Predictions of a model fitted to DFT for real and hypothetical materials:

The point defect Li_Zn in ScZn3As3 in P6_3mc was studied in ML-r2SCAN with HSE06 band edges (remark: further charges may be stable), where its (+/0) level relative to the valence band maximum equals 0.01 eV.

Within ML-DD-RSH-CAM, the point defect Li_Cd in CdMg4Te5 in I-4m2 (remark: further charges may be stable) is found to have a (+/0) level relative to the valence band maximum of 0.32 eV.

Within ML-HSE06, vanadium replacing F in α-Li3AlF6 (remark: further charges may be stable) is found to have a (+/0) level relative to the valence band maximum of 5.59 eV.

The point defect Al_Mg in Mg2TeSe in P3m1 was studied in ML-HSE06 (remark: further charges may be stable), where its (+/0) level relative to the valence band maximum equals 2.64 eV.

The point defect Al_Mg in Li4Ca2MgSi2N6 in C2/m was studied in ML-HSE06 (remark: further charges may be stable), where its (+/0) level relative to the valence band maximum equals 3.87 eV.

Within ML-HSE06, the point defect Si_Ga in InGa3N4 in P3m1 (remark: further charges may be stable) is found to have a (+/0) level relative to the valence band maximum of 1.82 eV.

The point defect Cu_i in LiCaGaAsS in R-3m was studied in ML-DD-RSH-CAM (remark: further charges may be stable), where its (+/0) level relative to the valence band maximum equals 1.60 eV.

Within ML-HSE06, the point defect Mo_Cd in Ag2CdSiS4 in I-4 (remark: further charges may be stable) is found to have a (+/0) level relative to the valence band maximum of 1.17 eV.

N on Re's site in ReN2H in P63mc was studied in ML-r2SCAN with HSE06 band edges (remark: further charges may be stable), where its (+/0) level relative to the valence band maximum equals 0.38 eV.

Within ML-DD-RSH-CAM, the point defect V_Na in NaBaAsS3 in P-3 (remark: further charges may be stable) is found to have a (+/0) level relative to the valence band maximum of 0.63 eV.

The point defect Ni_Cu in CuNbS3 in Pnma was studied in ML-r2SCAN with HSE06 band edges (remark: further charges may be stable), where its (+/0) level relative to the valence band maximum equals 0.51 eV.

Within ML-HSE06, the point defect Ti_i in Mg2TiO4 in Pbam (remark: further charges may be stable) is found to have a (+/0) level relative to the valence band maximum of 4.33 eV.

The point defect Rh_Ga in BiGaTeO6 in P312 was studied in ML-HSE06 (remark: further charges may be stable), where its (+/0) level relative to the valence band maximum equals 0.62 eV.

The point defect Sb_Ge in CuGeO3 in R3c was studied in ML-HSE06 (remark: further charges may be stable), where its (+/0) level relative to the valence band maximum equals 2.98 eV.

The point defect H_i in InGeO3 in P-31m was studied in ML-DD-RSH-CAM (remark: further charges may be stable), where its (+/0) level relative to the valence band maximum equals 4.01 eV.

Within ML-r2SCAN with HSE06 band edges, the point defect F_i in BiSnF7 in P2_1/c (remark: further charges may be stable) is found to have a (+/0) level relative to the valence band maximum of 0.84 eV.

The point defect V_O in Y3InO6 in Cmc2_1 was studied in ML-HSE06 (remark: further charges may be stable), where its (+/0) level relative to the valence band maximum equals 3.46 eV.

Within ML-HSE06, the point defect O_i in LiBrO4·H2O in C2/c (remark: further charges may be stable) is found to have a (+/0) level relative to the valence band maximum of 1.80 eV.

Within ML-r2SCAN with HSE06 band edges, the point defect Hf_i in HfSiO4 in P2/c (remark: further charges may be stable) is found to have a (+/0) level relative to the valence band maximum of 5.51 eV.

Within ML-HSE06, Cl on O's site in BaGeTeO6 in P312 (remark: further charges may be stable) is found to have a (+/0) level relative to the valence band maximum of 3.94 eV.

Within ML-HSE06, the point defect Nd_Cd in CdSiAsP in I2_12_12_1 (remark: further charges may be stable; 4f levels left out) is found to have a (+/0) level relative to the valence band maximum of 1.73 eV.

The point defect Zr_La in La3ONSe2 in C2/m was studied in ML-HSE06 (remark: further charges may be stable), where its (+/0) level relative to the valence band maximum equals 2.61 eV.

Within ML-DD-RSH-CAM, the point defect V_Mg in MgGeSbN in I2_12_12_1 (remark: further charges may be stable) is found to have a (+/0) level relative to the valence band maximum of 0.17 eV.

Within ML-HSE06, Ce on Hf's site in HfO2 in I41/amd (remark: further charges may be stable) is found to have a (+/0) level relative to the valence band maximum of 0.62 eV.

The point defect Al_B in Sr2GaBSe5 in Cmc2_1 was studied in ML-HSE06 (remark: further charges may be stable), where its (+/0) level relative to the valence band maximum equals 0.14 eV.

Within ML-r2SCAN with HSE06 band edges, the point defect S_N in B1 AlN (remark: further charges may be stable) is found to have a (+/0) level relative to the valence band maximum of 5.65 eV.

Within ML-HSE06, the point defect Fe_Ga in In3GaP4 in P-43m (remark: further charges may be stable) is found to have a (+/0) level relative to the valence band maximum of 0.01 eV.

Within ML-r2SCAN with HSE06 band edges, the point defect F_O in Sr3MoO6 in P2_1/c (remark: further charges may be stable) is found to have a (+/0) level relative to the valence band maximum of 3.02 eV.

The point defect C_O in Ba2Mg(BO3)2 in R-3m was studied in ML-r2SCAN with HSE06 band edges (remark: further charges may be stable), where its (+/0) level relative to the valence band maximum equals 2.02 eV.

The point defect V_O in Sr2As2O7 in C2/m was studied in ML-HSE06 (remark: further charges may be stable), where its (+/0) level relative to the valence band maximum equals 1.90 eV.

Within ML-HSE06, Si on Ga's site in Sr3Ga2P4 in C2/c (remark: further charges may be stable) is found to have a (+/0) level relative to the valence band maximum of 1.66 eV.

Within ML-r2SCAN with HSE06 band edges, Al on Zn's site in MgZn2S3 in Imm2 (remark: further charges may be stable) is found to have a (+/0) level relative to the valence band maximum of 3.63 eV.